Compound; Symmetry; System; Functional; Remark; Result
CoZn4Se4S; Imm2, No. 44; -; ML-HSE; -; estimated bandgap 2.75 eV
ZnMgS (31.25% Zn)/AlGaAs (75% Al) heterojunction grown on GaP(001); -; -; ML-HSE06 + SOC; this method failed a lab check; VBO (first layer relative to the second layer) -2.06 eV
amorphous Sn58Ge26In16 oxide; -; -; ML-r²SCAN; a learned potential made the glass; static dielectric constant 13.4
Cu3PtGa4; Pbcn, No. 60; -; ML-LDA; -; estimated bandgap 0.00 eV
La0.5Y0.5ScO3/KNbO3 heterojunction grown on Sr0.5Ca0.5SnO3(001); -; -; an ML model of a dielectric-dependent hybrid + SOC; this method failed a lab check; VBO (first layer relative to the second layer) -0.14 eV
Cmcm BaPdS2(110)/R-3c Al2O3(01-12) junction, coincidence cell 2; -; -; ML-r2SCAN+rVV10; this method failed a lab check; work of separation per unit area 0.59 J m⁻²
Pt2Ga3 on Ge(110); -; -; ML-r²SCAN; -; interfacial energy per unit area (γ_int) 0.69 J m⁻²
P63/mmc CuS(0001) on Ima2 Ca2Al2O5(010); -; -; ML-r2SCAN+rVV10; this method failed a lab check; work of separation per unit area 0.99 J m⁻²
Al7YN8; Cm, No. 8; As-on-N substitution; an ML model of the study of a defect (r2SCAN, against HSE06's band edges); further charges may be stable; formation energy of the defect with the Fermi level at mid-gap, under growth conditions that favour it 2.30 eV
I41/amd ThCl4(101)/F-43m AlP(110) junction, coincidence cell 4; -; -; ML-r2SCAN+rVV10; this method failed a lab check; work of separation per unit area 0.48 J m⁻²
amorphous Al0.6Mg0.4O0.95N0.24–4H-SiC interface; -; -; ML-r2SCAN with hybrid band edges; "a learned potential made the glass; this method failed a lab check"; conduction band offset (insulator relative to the semiconductor) 0.33 eV
Zn3Rb2F8; C2/m, No. 12; In-on-Zn substitution; ML-r2SCAN with HSE06 band edges; further charges may be stable; (0/+1) thermodynamic transition level above the valence band edge 5.23 eV
VIr/GaAs(100) Schottky contact; -; -; ML-r²SCAN; -; interfacial energy per unit area (γ_int) 1.23 J m⁻²
CrCo2Sb(001); P4/nmm, No. 129; -; ML-RPBE; -; E_ad of O using RPBE 1.49 eV
SrCo2GeN; Cmcm; -; ML-r²SCAN; -; estimated bandgap 0.00 eV
A15 wolfram; -; barium dissolved at low concentration; ML-r²SCAN; -; solution energy relative to the elemental solute 7.35 eV